Estimates for ideal, clean interfaces

| Crystal | Functional | Remark | Ideal work of separation [J/m²] |
|---|---|---|---|
| Pnma GdGaO3(110) on R-3m B6O(0001) | surrogate r²SCAN+rVV10 | - | 3.03 |
| anti-ThCr2Si2-type Gd₂BiO₂ (001) with an α-Ti₃SiC₂ (0001) overlayer | surrogate r²SCAN+rVV10 | - | 3.48 |
| tetragonal BaS₃ (100) with a hexagonal YSF (0001) overlayer | surrogate r²SCAN+rVV10 | - | 1.28 |
| trigonal SrZn₂P₂ (0001) with a hexagonal MoP (0001) overlayer | surrogate r²SCAN+rVV10 | this method failed a lab check: work of separation | 2.75 |
| cubic PbS (110) with a TaN (101̄0) [P6̄m2] overlayer | surrogate r²SCAN+rVV10 | this method failed a lab check: work of separation | 0.71 |
| I4/mcm Co2B(101) on Pnma Ni3B(010) | surrogate r²SCAN+rVV10 | - | 4.92 |
| P63/mmc Ta2AlC(0001) on P-31c Ti6O(10-10) | surrogate r²SCAN+rVV10 | - | 4.43 |
| orthorhombic PtGe (011) with a cubic LaPd₃ (111) overlayer | surrogate r²SCAN+rVV10 | - | 2.41 |
| cubic Cu₃VS₄ (100) with a TiSi₂ (010) [Cmcm] overlayer | surrogate r²SCAN+rVV10 | this method failed a lab check: work of separation | 1.55 |
| face-centered cubic Rh (111) with a cubic NiAl (110) overlayer | surrogate r²SCAN+rVV10 | - | 4.77 |
| Rh(111) on In2O3(11−20) (corundum structure) | surrogate r²SCAN+rVV10 | this method failed a lab check: a work of adhesion's change between two substrates | 1.81 |
| trigonal ZrS₂ (0001) with a rhombohedral Sb₂TeSe₂ (0001) overlayer | surrogate r²SCAN+rVV10 | - | 0.26 |
| trigonal CaMg₂As₂ (0001) with a hexagonal AuSn (0001) overlayer | surrogate r²SCAN+rVV10 | this method failed a lab check: work of separation | 1.91 |
| chalcopyrite CuAlTe₂ (110) with a cubic ScNiSb (110) overlayer | surrogate r²SCAN+rVV10 | - | 1.74 |
| CuAu-type NbIr (101) with a cubic LaCd (110) overlayer | surrogate r²SCAN+rVV10 | - | 2.82 |
| P63/mmc Nb2GaC(0001) on I4/mmm TiH2(112) | surrogate r²SCAN+rVV10 | - | 3.12 |
| Tl (0001)/WSi-terminated W5Si3-structured W₅Si₃ (110) interface | surrogate r²SCAN+rVV10 | this method has passed no lab check, and failed one on pairs that react | 1.93 |
| cubic antiperovskite K₃AuO (100) with a hexagonal MoP (101̄1) overlayer | surrogate r²SCAN+rVV10 | this method failed a lab check: work of separation | 0.84 |
| Fd-3m LuIr2(111) on Fd-3m TiW(100) [bcc (100)] | surrogate r²SCAN+rVV10 | - | 5.06 |
| tetragonal TeO₂ (110) with an orthorhombic ZrPtGe (001) overlayer | surrogate r²SCAN+rVV10 | this method failed a lab check: work of separation | 2.1 |
| tetragonal ZnF₂ (100) with a NaCl-type TbTe (100) overlayer | surrogate r²SCAN+rVV10 | this method failed a lab check: work of separation | 1.15 |
| R-3c LaAlO3(11-20) on F-43m GaN(110) | surrogate r²SCAN+rVV10 | - | 2.42 |
| CuAu (101)/B-type pentoxide-structured Nb₂O₅ (111) interface | surrogate r²SCAN+rVV10 | this method failed a lab check: a work of adhesion's change between two substrates | 0.7 |
| cubic ZnS (100) with a tetragonal W₂B (001) overlayer | surrogate r²SCAN+rVV10 | this method failed a lab check: work of separation | 3.05 |